A fitted model's guesses for real and hypothetical materials (not simulated directly)

With ML-r²SCAN+rVV10, we obtain for the 1L-MoSSe (S side down)/Ni(100) interface a work of adhesion W_adh for rigid separation of 1.8 J/m².